Surrogate-model predictions

{"compound": "4H-carborundum", "system": "oxygen interstitial defect neighboring substitutional tellurium on the carbon site", "method": "ML-estimated HSE06 hybrid DFT", "remark": "shallow levels aren't counted", "transition level above valence band (+2/0) [eV]": 1.4}